{"compound": "AgCrZr2", "space_group": "P4mm", "method": "ML-DFT-r2SCAN", "interband imaginary permittivity ε″ at 0.5 eV": 48}